Estimates, from a fitted model

The standard ML-estimated melting point of Cr0.62Ir0.38O2 is 1659 K.
The standard ML-estimated melting point of cesium samarium chloride (Cs3SmCl6) is 1167 K.
The standard ML-estimated melting point of the Zr-V-Sn compound ZrV6Sn6 is 1770 K.
The standard ML-estimated melting point of Ti1.5Mn1.5 is 2083 K.